Surrogate-model predictions for real and hypothetical materials:

[ML-r2SCAN meta-GGA] CsRb2Gd2P3O12 in P-1, No. 2: formation energy per atom = -2.92 eV per atom
[ML-r2SCAN meta-GGA] Mg2CdAu2 in R3: bulk modulus B0 = 80 GPa
[an ML model of a dielectric-dependent hybrid + SOC] LaScO3/Sr0.5Ca0.5Zr0.25Sn0.75O3 heterostructure, pseudomorphic on LaGaO3(001) (remark: this method failed a lab check): CBO (Sr0.5Ca0.5Zr0.25Sn0.75O3 − LaScO3) = -1.20 eV
[ML-r²SCAN+rVV10 with HSE06 band edges] film of tetragonal AgGaS2(103) on hexagonal WS2(0001): VBO (AgGaS2 − WS2) = -0.94 eV
[ML-HSE06 hybrid DFT] Ca2ZnP2 in Cmc2_1, No. 36: electronic contribution to the dielectric constant = 8.0
[ML-r2SCAN meta-GGA] Nb12Al3Ge2C8 in P3m1, No. 156: formation energy per atom = -0.59 eV per atom
[ML-r2SCAN meta-GGA] amorphous Co-Fe-Hf-Zr (37 at.% Fe, 16 at.% Hf and 7 at.% Zr, balance Co) (remark: a learned potential made the glass; the modulus is about 15% above a fully relaxed glass's): elastic modulus = 133 GPa
[ML-r²SCAN+rVV10] Se2S in C2, No. 5: bulk modulus B0 = 17.3 GPa
[ML-r²SCAN, quasi-harmonic to first order] BeCu7Te6S2 in P4/mmm: mean linear thermal expansion coefficient at 300 K from r2SCAN = 12.3 ×10⁻⁶ K⁻¹
[ML-r2SCAN meta-GGA] calcium tantalum oxynitride (CaTaO2N) in Pmc2_1, No. 26: electronic contribution to the dielectric constant = 6.20
[ML-HSE06, on the structure from r²SCAN] Lu(OH)2Cl in Pnma, No. 62: electronic contribution to the dielectric constant = 3.24
[ML-r²SCAN+rVV10] In(101) on N-ended Ta2N(−12−11) (ε-Fe2N structure) (remark: this method failed a lab check): W_sep = 1.88 J/m2